Values estimated by a neural network for real and hypothetical materials.

ML-r2SCAN+SOC run on Rb2BeTe2 [Ibam] finished: spin splitting ΔE_VB = 0.00 meV
ML-r2SCAN+SOC run on Sr5Te3O14 [Cmce] finished: spin splitting ΔE_VB = 0.00 meV
ML-r2SCAN+SOC run on Ba2SnTe2S2 [P21/m] finished: spin splitting ΔE_VB = 0.00 meV
ML-r2SCAN+SOC run on K3Ta3O6(BO3)2 [P31m] finished: spin splitting ΔE_VB = 0.08 meV
ML-r2SCAN+SOC run on LuIClF [P-1] finished: spin splitting ΔE_VB = 0.00 meV
ML-r2SCAN+SOC run on C8H2O3Pd2 [P-1] finished: spin splitting ΔE_VB = 0.00 meV
ML-r2SCAN+SOC run on BaTiGeO5 [C2/c] finished: spin splitting ΔE_VB = 0.00 meV
ML-r2SCAN+SOC run on BiScZr2O7 [Imma] finished: spin splitting ΔE_VB = 0.00 meV
ML-r2SCAN+SOC run on ordered Rb0.5Li1.5AgAs [P422] finished: spin splitting ΔE_VB = 0.25 meV
ML-r2SCAN+SOC run on PbCdS2 [I422] finished: spin splitting ΔE_VB = 1.99 meV
ML-r2SCAN+SOC run on Hf15SnO32 [P1] finished: spin splitting ΔE_VB = 2.22 meV
ML-r2SCAN+SOC run on SrAl2P2 [P21/m] finished: spin splitting ΔE_VB = 0.00 meV